CsYbF4 in I41/a, at 300 K
functional: ML-r2SCAN meta-GGA
isotopically pure lattice thermal conductivity: 1.8 W/m·K

P63/mmc CuScO2(10-10) on F-43m InP(110)
functional: ML-r2SCAN+rVV10 with HSE06 band edges
barrier height for holes going from the film to the substrate: -0.6 eV

1L-PtTe₂ contacted by TiSe₂
functional: ML-r2SCAN+rVV10
unrelaxed W_sep: 0.3 J m⁻²

film of MoN on Si(001), with Sb segregated at the interface
functional: ML-r2SCAN with HSE06 band edges
remark: this method failed a lab check
electron barrier height: 0.4 eV

CaNi₂P₄ in Immm
functional: ML-r2SCAN meta-GGA
remark: without LO-TO splitting
highest optical phonon frequency at Γ: 488 cm⁻¹

Ta₃CuGeS₄ in Immm
functional: ML-r2SCAN meta-GGA
bulk modulus B: 114 GPa

Pb₄ZrTe₃O₁₄ in Pmna, (102)-oriented surface
functional: ML-r2SCAN meta-GGA
surface energy γ: 0.7 J m⁻²

diplatinum silicide in I4/mmm
functional: ML-r2SCAN meta-GGA
bulk modulus B: 223 GPa

SrMnGe2O6 in Pca21
functional: ML-r2SCAN+U
remark: without LO-TO splitting
highest optical phonon frequency at Γ: 844 cm⁻¹

AlMgOx glass (Al:Mg = 89:11)
functional: ML-r2SCAN with HSE06's shift
remark: a learned potential made the glass; this method failed a lab check
predicted optical gap E_opt from Tauc extrapolation: 5.4 eV

CsRb₃InSn₂ZrSbO₁₂ in P3m1
functional: ML-G0W0 with spin-orbit coupling
predicted band gap Eg: 4.4 eV

ZnPO₂N in Cm, temperature: 300
functional: ML-r2SCAN meta-GGA
average LTC at room temperature excluding isotope scattering, from r2SCAN Boltzmann transport calculations: 7 W/m·K

YbMgSe in P6₃/mmc
functional: ML-r2SCAN meta-GGA
room-temperature resistivity: 32 uOhm cm

gallium nitride in Fm3̄m, (311)-oriented surface, from the bulk band edges
functional: ML-r2SCAN meta-GGA
ionization potential (IP): 6.0 eV

BaSnBiF₉ in P1̄
functional: ML-r2SCAN meta-GGA
electron band mass: 1.5 mₑ

film of Nb₆C₅ on 3C-SiC(110)
functional: ML-r2SCAN meta-GGA
interface energy: 2.6 J m⁻²